* (Nd,P)Ox-inserted amorphous SiO2/HfO2 (inserted cations: 50% Nd, 50% P): ML-DFT-r2SCAN (remark: a learned potential made the glass; this method failed a lab check; the HfO2 is largely crystalline) threshold shift -0.439 V
* PdTa2O7 (C2221): ML-DFT-r2SCAN shear modulus 89 GPa
* CsMgF3 (R-3m): ML-r2SCAN+U and HSE06 static permittivity 6.6
* MgZrS3 (P21/m): ML-r2SCAN and r2SCAN+rVV10 static permittivity 22.0
* NbCd2Sb2MoO12 (P-1): ML-r2SCAN+U mean electron mass 3.1 electron masses
* Ti2In5 in contact with Cd2SeTe(001): ML-DFT-r2SCAN interface energy 0.44 J/m²
* melt-quenched amorphous silicon zirconium oxide (Zr/(Si+Zr) = 0.41): ML-r2SCAN with HSE06's shift (remark: a learned potential made the glass; this method failed a lab check) predicted Tauc gap 5.71 eV
* Mg2TaO4 (I41/amd), at 300 K: ML-DFT-r2SCAN isotopically pure lattice thermal conductivity 8.3 W/(m K)